Estimated by a model fitted to DFT

tetragonal tin monoxide, C(Sn)–Al(Sn); estimated HSE06 (remark: shallow levels aren't counted); transition level above valence band (0/-1): 0.52 eV
HfO2 [P21/c], As migration by the vacancy mechanism, monoclinic, on O's site, paired with a vacancy of O, charge -1; ML-r2SCAN; migration barrier: 3.25 eV
HfSiO4 [I41/amd], Ge on Si's site next to Ti on Hf's site; ML-HSE06 (remark: shallow levels aren't counted); transition level above valence band (-3/-4): 7.13 eV
fluorite cerium dioxide, Co(i)–C(O); ML-estimated HSE06; binding energy (positive if they attract) (between neutral defects): 2 eV
rutile titanium dioxide, palladium diffusing interstitially, +3 charge state; estimated r2SCAN; migration barrier: 0.94 eV
zinc-blende CdTe [F-43m], As on Te's site next to interstitial Li; ML-estimated HSE06; binding energy (positive if they attract) (Fermi level at the valence band's top): 0.12 eV
rhombohedral LAO, Mn(i)–Hf(La); ML-predicted HSE06; binding energy (positive if they attract) (Hf_La(+1) + Mn_i(0) → Hf_La–Mn_i(+1)): 0.59 eV
HfZrO4 [Pc], Ca on Hf's site next to interstitial H, an ordered alloy; ML-predicted HSE06; binding energy (positive if they attract) (Ca_Hf(0) + H_i(+1) → Ca_Hf–H_i(+1)): 0.32 eV